Learned estimates of DFT results for known or invented materials (not first-principles results)

We ran ML-DFT (r2SCAN) on CeIrBi2 [Cmcm] and found that its largest magnetic moment from the spin density integrated over an atomic sphere is 0.99 μB.
When V8GaSiPt4 [R-3m] is calculated with ML-DFT (r2SCAN), the largest magnetic moment from the spin density integrated over an atomic sphere is 1.19 μB.
When Y3Hf2Fe4Cu4Si4 [Pm] is calculated with ML-DFT (r2SCAN), the largest magnetic moment from the spin density integrated over an atomic sphere is 2.38 μB.
We ran ML-DFT (r2SCAN) on CuGe2 [P6/mmm] and found that its largest magnetic moment from the spin density integrated over an atomic sphere is 0.36 μB.